# Learned estimates of DFT results for possibly hypothetical materials (not simulated directly)

amorphous Ta0.79Ge0.21Ox by ML-r2SCAN with HSE06's shift (remark: a learned potential made the glass; this method failed a lab check) -> predicted band gap energy by the Tauc method 4.80 eV
amorphous Al47La21Hf16Ni16 oxide by ML-r2SCAN with HSE06's shift (remark: a learned potential made the glass; this method failed a lab check) -> predicted band gap energy by the Tauc method 5.10 eV
amorphous Sb0.29S0.26Sn0.26Se0.19 by ML-r2SCAN with HSE06's shift (remark: a learned potential made the glass; this method failed a lab check) -> predicted band gap energy by the Tauc method 0.68 eV
amorphous silicon germanium oxynitride (Si0.92Ge0.08O1.634N0.244) by ML-r2SCAN with HSE06's shift (remark: a learned potential made the glass; this method failed a lab check) -> predicted band gap energy by the Tauc method 5.49 eV
amorphous Ge22In13Se35As30 by ML-r2SCAN with HSE06's shift (remark: a learned potential made the glass; this method failed a lab check) -> predicted band gap energy by the Tauc method 0.86 eV
non-crystalline (Ga2O3)0.418(SiO2)0.582 by ML-r2SCAN with HSE06's shift (remark: a learned potential made the glass; this method failed a lab check) -> predicted band gap energy by the Tauc method 4.27 eV
amorphous Ba0.48Bi0.33La0.19O1.26 by ML-r2SCAN with HSE06's shift (remark: a learned potential made the glass; this method failed a lab check) -> predicted band gap energy by the Tauc method 3.31 eV
amorphous Zr0.73Ti0.23Al0.04O1.98 by ML-r2SCAN with HSE06's shift (remark: a learned potential made the glass; this method failed a lab check) -> predicted band gap energy by the Tauc method 4.41 eV
amorphous silicon titanium zirconium oxynitride (Si0.54Ti0.25Zr0.21O1.714N0.19) by ML-r2SCAN with HSE06's shift (remark: a learned potential made the glass; this method failed a lab check) -> predicted band gap energy by the Tauc method 4.04 eV
amorphous As0.57Se0.24Si0.19 by ML-r2SCAN with HSE06's shift (remark: a learned potential made the glass; this method failed a lab check) -> predicted band gap energy by the Tauc method 1.31 eV
amorphous silicon magnesium oxynitride (Si0.82Mg0.18O1.635N0.123) by ML-r2SCAN with HSE06's shift (remark: a learned potential made the glass; this method failed a lab check) -> predicted band gap energy by the Tauc method 6.33 eV
amorphous Te0.67As0.24La0.09 by ML-r2SCAN with HSE06's shift (remark: a learned potential made the glass; this method failed a lab check) -> predicted band gap energy by the Tauc method 0.76 eV
amorphous La0.77Hf0.12Al0.11Ox by ML-r2SCAN with HSE06's shift (remark: a learned potential made the glass; this method failed a lab check) -> predicted band gap energy by the Tauc method 5.15 eV
amorphous silicon lanthanum calcium oxynitride (Si0.69La0.21Ca0.1O0.954N0.56) by ML-r2SCAN with HSE06's shift (remark: a learned potential made the glass; this method failed a lab check) -> predicted band gap energy by the Tauc method 4.82 eV
amorphous Ta48Ti26P26 oxide by ML-r2SCAN with HSE06's shift (remark: a learned potential made the glass; this method failed a lab check) -> predicted band gap energy by the Tauc method 4.37 eV
amorphous B64Hf14Nb12Si10 oxide by ML-r2SCAN with HSE06's shift (remark: a learned potential made the glass; this method failed a lab check) -> predicted band gap energy by the Tauc method 4.80 eV